Values estimated by a neural network (not calculations):

compound, space group, method, result
Zr2CuAuAl2, P3m1, ML-r²SCAN, bulk over shear modulus 1.65
Al2Ru3MnMo2, Pn-3m, ML-r²SCAN, volume 14.1 Å³ per atom
La5Au4Rh, P4/mmm, ML-r²SCAN, colour CIELAB (L*) 79.5
Sn3Te2S, Cmcm, ML-r2SCAN+rVV10, formation energy with spin-orbit coupling -0.29 eV/atom
GaRu6Hf5, Immm, ML-r²SCAN, interband ε2 (5 eV) 16.0
InRe2Ti3, P4/mmm, ML-r²SCAN, interband ε2 (5 eV) 14.3
Bi11CrF36, C2, ML-r2SCAN shifted to the HSE06 gap, refractive index at long wavelengths 1.77
C12H8O4N2, P-1, ML-r2SCAN+rVV10, density 1.62 g/cm³
Sn8Zr21Nd3PC7, Imma, ML-r²SCAN, colour CIELAB (L*) 73.6
Pm-3m TiTc(111) on P63/mmc Ru(10-11), -, ML-r2SCAN+rVV10, contact potential -0.79 eV
InRu2Co9, R-3m, ML-r²SCAN, resistivity times mean free path along best axis 10.8 ×10⁻¹⁶ Ω m²
V3C2, Cmcm, ML-r²SCAN, transverse sound speed 5.38 km/s
SnAg2Cu, Fm-3m, ML-r²SCAN, interband ε2 (2 eV) 26.7
Ir2La3, R-3, ML-r²SCAN, width of hyperbolic range 0.000 eV
BaNa2SnS4, P3121, ML-r²SCAN, largest shear thickness coupling k2 6.8 %
Rb2Ag2SnTe4, Fmm2, ML-r2SCAN+rVV10, cohesive energy with spin-orbit coupling 2.84 eV/atom